Approximate values from a learned model for real and hypothetical materials.

When hexagonal MoN(10-11)/palmierite-type Ba3P2O8(0001) is calculated with ML-r2SCAN+rVV10 with HSE06 band edges (remark: this method failed a lab check), the Schottky barrier height for electrons is 2.68 eV.

When Pm-3m TaIr3(110) on P-4m2 AlGaAs2(100) [zincblende (110)] is calculated with ML-r2SCAN+rVV10 with HSE06 band edges (remark: this method failed a lab check), the Schottky barrier height for electrons is 0.92 eV.

We ran ML-r2SCAN+rVV10 with HSE06 band edges on bcc V(100)/tetragonal LaOCl(001) (remark: this method failed a lab check) and found that its Schottky barrier height for electrons is 1.05 eV.

When cubic VN(100)/orthorhombic GeSe(100) is calculated with ML-r2SCAN+rVV10 with HSE06 band edges (remark: this method failed a lab check), the Schottky barrier height for electrons is 0.28 eV.

We ran ML-r2SCAN+rVV10 with HSE06 band edges on P4/mmm NbRu(111) on P4/nmm Ba2OTe(001) (remark: this method failed a lab check) and found that its Schottky barrier height for electrons is 0.23 eV.

When orthorhombic Pt3Ge2(100)/cubic Ca3SnO(110) is calculated with ML-r2SCAN+rVV10 with HSE06 band edges (remark: this method failed a lab check), the Schottky barrier height for electrons is 0.69 eV.

When TaN(10-11) (P-62m)/rhombohedral NaInS2(10-14) is calculated with ML-r2SCAN+rVV10 with HSE06 band edges (remark: this method failed a lab check), the Schottky barrier height for electrons is 0.29 eV.

When fcc Cu(111)/tetragonal Ba4As2O(001) is calculated with ML-r2SCAN+rVV10 with HSE06 band edges (remark: this method failed a lab check), the Schottky barrier height for electrons is 0.14 eV.